About these data: all values are estimated by a machine-learned model of the named method and are neither calculated nor measured. Some random noise has been added.

Modelling the TiN(001)/rock salt-type MgO(110) stack with 9.4 O atoms per square nanometre between the layers (remark: not checked against measurements) with ML-r2SCAN, one finds that the work of separation (relaxed separated slabs minus the joined interface, per unit area, with the impurity on its preferred side) is about 0.5 J/m2.
The entry for the Ir(111)/B-ended TiB2(0001) (aluminium diboride structure) stack with an amount of H equivalent to 0.44 ML between the layers (remark: not checked against measurements) records the ML-r2SCAN impurity-modified work of separation as 1.8 J/m2.
Going by ML-r2SCAN, the interfacial work of separation for the W(110)/LaPO4(010) (monazite structure) junction incorporating 7.0e14 atoms/cm² of N (remark: not checked against measurements) should be 0.41 J/m2.
Within ML-r2SCAN+rVV10, the relaxed interfacial work of separation for Ni(001) on In2O3(110) (bixbyite structure) with 1.2e15 atoms/cm² of Cr between them (remark: this method failed a lab check: a work of adhesion's change between two substrates) comes to about 3.5 J/m².
The relaxed work of separation (cost per unit area of detaching the film, with the impurity on the more favourable face) for TiN(001) deposited over 0.18 ML of Cl on sinoite-type Si2N2O(110) (remark: not checked against measurements), according to ML-r2SCAN, is 0.2 J/m².
ML-r2SCAN puts the relaxed interfacial work of separation for the interface between TiN(001) and HfO2(100) (polar orthorhombic hafnia structure) containing 7.1e14 atoms/cm² of F (remark: not checked against measurements) at about 1.0 J/m².
Our ML-r2SCAN+rVV10 estimate of the impurity-modified work of separation for Sn(100)/tungsten carbide-type TaN(10-10) with 1.3e15 C atoms per square centimetre between film and substrate (remark: this method has passed no lab check, and failed one on pairs that react) is 0.7 J/m2.
The table lists the ML-r2SCAN work of separation (relaxed separated slabs minus the joined interface, per unit area, with the impurity on its preferred side) for Sn(100) on rock salt-type TaC(001) with N at an areal density of 11.0 nm^-2 between them (remark: not checked against measurements) as 0.44 J/m2.
For Al-ended 211 MAX-type V2AlC(0001) coated with Bi(0001), with 9.6 atoms of B per square nanometre at the boundary (remark: not checked against measurements), we find the ML-r2SCAN work of separation after relaxation to be 0.1 J/m2.
